Estimated by a model fitted to DFT

When the Cd_Al-K_Al pair in θ-Al2O3 in C2/m is calculated with ML-estimated HSE06, the binding energy of the pair in charge state -2 is -0.07 eV.
We ran estimated HSE06 on an extra, interstitial Cr atom beside Ba replacing a Hf atom in monoclinic HfO2 in P21/c and found that its binding energy (positive if they attract) (Ba_Hf(-2) + Cr_i(+1) → Ba_Hf–Cr_i(-1)) is 0.93 eV.
We ran estimated HSE06 on Sn on Si's site next to Y on Si's site in α-quartz SiO2 in P3221 and found that its binding energy with the Fermi level at the conduction band's bottom is -0.99 eV.
We ran ML-predicted HSE06 on Li substituting for Ga paired with a C atom at an interstitial site in wurtzite GaN in P63mc and found that its binding energy (positive if they attract) (between neutral defects) is 4.93 eV.
When the Ge_Zr substitutional defect next to one Sc atom in place of a host Hf atom in HfZrO4 in Pc (an ordered alloy) is calculated with surrogate HSE06, the binding energy (positive if they attract) (Ge_Zr(0) + Sc_Hf(0) → Ge_Zr–Sc_Hf(0)) is 0.34 eV.
We ran estimated HSE06 on a nearest-neighbor pair of an extra, interstitial Na atom and Br replacing an O atom in hexagonal La2O3 and found that its pair binding energy for a Fermi level at the conduction band's bottom is 0.31 eV.
We ran ML-estimated HSE06 on a vacancy on the boron site next to interstitial fluorine in cubic BN and found that its pair binding energy at total charge -4 is -0.32 eV.
We ran ML-estimated HSE06 on one N atom in an interstitial position in the first coordination shell of an extra Li atom between lattice sites in wurtzite ZnO and found that its binding energy (positive if they attract) (between neutral defects) is 1.88 eV.
When F on C's site next to N on C's site in diamond is calculated with ML-predicted HSE06, the charge-conserving binding energy for F_C(0) + N_C(+1) → F_C–N_C(+1) is 3.16 eV.
When a complex of Cd substituting for In and the Al_In substitutional defect at nearest-neighbour separation in zinc-blende InP is calculated with ML-HSE06, the neutral binding energy is 0.01 eV.
We ran ML-HSE06 on the Be_Ti-V_Ti complex in anatase TiO2 in I41/amd and found that its binding energy of the 0 complex is 1.08 eV.
When C on Si's site next to S on N's site in β-Si3N4 is calculated with surrogate HSE06, the energy gain upon C_Si(-2) + S_N(-1) → C_Si–S_N(-3) is 3.12 eV.
When As on Si's site next to interstitial Cr in Si-I is calculated with ML-predicted HSE06, the binding energy (positive if they attract) (Fermi level at the valence band's top) is -0.41 eV.
We ran ML-HSE06 on the Cl_Si-C_i complex in 4H-SiC and found that its binding energy (positive if they attract) (Cl_Si(+1) + C_i(+1) → Cl_Si–C_i(+2)) is 2.54 eV.
We ran ML-predicted HSE06 on Al on Si's site next to S on O's site in hafnon, HfSiO4 and found that its defect-pair binding energy for Al_Si(-1) + S_O(0) → Al_Si–S_O(-1) is 0.06 eV.
We ran surrogate HSE06 on Zr occupying one Ga site as a nearest neighbour of F occupying one O site in β-Ga2O3 in C2/m and found that its reaction energy gain for F_O(+1) + Zr_Ga(+1) → F_O–Zr_Ga(+2) is -0.62 eV.
We ran ML-HSE06 on carbon at a zirconium site paired with hafnium on the zirconium site in baddeleyite (ZrO2) and found that its binding energy (positive if they attract) (between neutral defects) is 0.09 eV.
We ran ML-HSE06 on substitutional Mg on the Zn site next to Si substituting for Zn in zinc-blende ZnS and found that its defect-pair binding energy for Mg_Zn(0) + Si_Zn(0) → Mg_Zn–Si_Zn(0) is 0.21 eV.
When a nearest-neighbor pair of a Na interstitial and B on the Mg site in rock-salt MgO is calculated with ML-estimated HSE06, the stabilization energy of the pair in B_Mg(0) + Na_i(+1) → B_Mg–Na_i(+1) is 0.71 eV.
We ran ML-HSE06 on arsenic substituting for germanium paired with calcium replacing a silicon atom in zinc-blende SiGe (an ordered alloy) and found that its binding energy for all-neutral constituents is 1.82 eV.
We ran ML-estimated HSE06 on the nearest-neighbour configuration of Ga occupying one Zn site and a single Mg atom replacing In in InGaZnO4 in P2/m (an ordered alloy) and found that its fixed-charge binding energy (q = +1) is 0.02 eV.
We ran surrogate HSE06 on Y on the Ti site beside a C_O substitution in tetragonal SrTiO3 in I4/mcm and found that its complex binding energy for total charge -2 is -0.33 eV.
When a vacant N site directly beside the Mn_Al substitutional defect in wurtzite AlN is calculated with estimated HSE06, the binding energy (attraction positive) for Mn_Al(-1) + v_N(-1) → Mn_Al–v_N(-2) is 1.08 eV.
We ran estimated HSE06 on one Fe atom in an interstitial position immediately neighbouring the As-on-Ge substitution in alpha-Ge and found that its pair binding energy at total charge +1 is 0.04 eV.